ML estimates for real and hypothetical materials (not calculations).

Crystal, Space group, Case, Theory, Remark, Result
TbZnB5O10, P21/c, "Zn on Tb's site, in the growth that favours it most", ML-r²SCAN with HSE06 band edges, further charges may be stable, defect formation enthalpy with the Fermi energy at midgap 0.44 eV
Bi2Al4O9, Pbam, Cu on Bi's site, "an ML model of the study of a defect (r²SCAN, against HSE06's band edges, with one trapped carrier's self-interaction removed)", further charges may be stable, mid-gap defect formation energy in the most favourable chemical-potential limit 1.52 eV
Ho4CdS7, Cm, "V_S, in the growth limit that most favours this defect", ML-r²SCAN+rVV10 with HSE06 band edges, further charges may be stable, defect formation enthalpy with the Fermi energy at midgap 0.54 eV
LuTaO4, C2/c, "Ti on Ta's site, in the growth that favours it most", ML-r²SCAN with HSE06 band edges, further charges may be stable, defect formation enthalpy with the Fermi energy at midgap -0.25 eV
KMg4SbTe3, P-3m1, H_i, "an ML model of the study of a defect (r²SCAN+rVV10, against HSE06's band edges)", further charges may be stable, mid-gap defect formation energy in the most favourable chemical-potential limit 1.36 eV
CaBi2HfO6, R3, "Li_Ca, in the growth limit that most favours this defect", ML-r²SCAN with HSE06 band edges, further charges may be stable, defect formation enthalpy with the Fermi energy at midgap -0.39 eV
RbSiAsTe, P6_3mc, "Si_i, in the growth limit that most favours this defect", ML-r²SCAN with HSE06 band edges, further charges may be stable, defect formation enthalpy with the Fermi energy at midgap 2.53 eV
CuGePS, R3m, "Ge on Cu's site, in the growth that favours it most", ML-r²SCAN with HSE06 band edges, further charges may be stable, defect formation enthalpy with the Fermi energy at midgap 2.03 eV
CaMg2Sb2, P-3m1, "K_Ca, in the growth limit that most favours this defect", ML-r²SCAN+rVV10 with HSE06 band edges, further charges may be stable, defect formation enthalpy with the Fermi energy at midgap -0.07 eV
CuScS2, P3m1, "Ba_Cu, in the growth limit that most favours this defect", ML-r²SCAN with HSE06 band edges, further charges may be stable, defect formation enthalpy with the Fermi energy at midgap 3.37 eV
matlockite-type NdOCl, -, "H_i, in the growth limit that most favours this defect", ML-r²SCAN with HSE06 band edges, further charges may be stable, defect formation enthalpy with the Fermi energy at midgap 1.48 eV
CuWF8, Pnma, Rb_F, "an ML model of the study of a defect (r²SCAN+rVV10, against HSE06's band edges)", further charges may be stable, mid-gap defect formation energy in the most favourable chemical-potential limit 1.38 eV
K2Sr2Te3, R-3m, Li_i, "an ML model of the study of a defect (r²SCAN, against HSE06's band edges)", further charges may be stable, mid-gap defect formation energy in the most favourable chemical-potential limit -0.18 eV
AgBe2GaTe4, I-42m, Zn_Ga, "an ML model of the study of a defect (r²SCAN, against HSE06's band edges)", further charges may be stable, mid-gap defect formation energy in the most favourable chemical-potential limit -0.29 eV
Ca2Co3Sn6Ge4O15, Pnma, "Sn_Co, in the growth limit that most favours this defect", ML-r²SCAN with HSE06 band edges, further charges may be stable, defect formation enthalpy with the Fermi energy at midgap 1.60 eV
Y2OS2, P21/c, "Sb on S's site, in the growth that favours it most", ML-r²SCAN with HSE06 band edges, further charges may be stable, defect formation enthalpy with the Fermi energy at midgap 1.85 eV
BeSiP2, I-42d, Ca on Be's site, "an ML model of the study of a defect (r²SCAN, against HSE06's band edges, with one trapped carrier's self-interaction removed)", further charges may be stable, mid-gap defect formation energy in the most favourable chemical-potential limit 2.65 eV
Ag2CdSiSe2Te2, P2_1/c, Mn_Si, "an ML model of the study of a defect (r²SCAN, against HSE06's band edges)", further charges may be stable, mid-gap defect formation energy in the most favourable chemical-potential limit 0.76 eV
Ca5Ga6O14, Cmc2_1, "Hf_Ca, in the growth limit that most favours this defect", ML-r²SCAN with HSE06 band edges, further charges may be stable, defect formation enthalpy with the Fermi energy at midgap -0.68 eV
Ag2CoSnTeSe3, Cm, "As on Se's site, in the growth that favours it most", ML-r²SCAN+rVV10 with HSE06 band edges, further charges may be stable, defect formation enthalpy with the Fermi energy at midgap 0.89 eV
GaLaF6, R-3, "La_i, in the growth limit that most favours this defect", ML-r²SCAN with HSE06 band edges, further charges may be stable, defect formation enthalpy with the Fermi energy at midgap 1.23 eV
Ca5BeSe4S2, Immm, "interstitial Se, in the growth that favours it most", ML-r²SCAN with HSE06 band edges, further charges may be stable, defect formation enthalpy with the Fermi energy at midgap 1.66 eV
BaZnO2, Pnma, "V_Ba, in the growth limit that most favours this defect", ML-r²SCAN with HSE06 band edges, further charges may be stable, defect formation enthalpy with the Fermi energy at midgap 1.15 eV
Al5O6(BO3), P-1, "Ni on Al's site, in the growth that favours it most", ML-r²SCAN with HSE06 band edges, further charges may be stable, defect formation enthalpy with the Fermi energy at midgap 0.27 eV
Ga2S3, Cc, "Mg_Ga, in the growth limit that most favours this defect", ML-r²SCAN with HSE06 band edges, further charges may be stable, defect formation enthalpy with the Fermi energy at midgap 0.44 eV
SnGe9, I-4m2, Cl_i, "an ML model of the study of a defect (r²SCAN+rVV10, against HSE06's band edges)", further charges may be stable, mid-gap defect formation energy in the most favourable chemical-potential limit 2.72 eV
MgMoTeS6, P2_12_12, "Cu_i, in the growth limit that most favours this defect", ML-r²SCAN+rVV10 with HSE06 band edges, further charges may be stable, defect formation enthalpy with the Fermi energy at midgap 0.53 eV
SrCa2SnTe4, Fmm2, H_i, "an ML model of the study of a defect (r²SCAN, against HSE06's band edges)", further charges may be stable, mid-gap defect formation energy in the most favourable chemical-potential limit 1.70 eV
Mg2SeS, P3m1, "O_S, in the growth limit that most favours this defect", ML-r²SCAN with HSE06 band edges, further charges may be stable, defect formation enthalpy with the Fermi energy at midgap 1.07 eV
La4Rh2O9, P2_1/c, "O_i, in the growth limit that most favours this defect", ML-r²SCAN with HSE06 band edges, further charges may be stable, defect formation enthalpy with the Fermi energy at midgap 0.51 eV
Mg2TeS, P3m1, "Te_i, in the growth limit that most favours this defect", ML-r²SCAN+rVV10 with HSE06 band edges, further charges may be stable, defect formation enthalpy with the Fermi energy at midgap 2.01 eV
CuNb3O8, P21/c, "Mn on Cu's site, in the growth that favours it most", ML-r²SCAN with HSE06 band edges, further charges may be stable, defect formation enthalpy with the Fermi energy at midgap 0.38 eV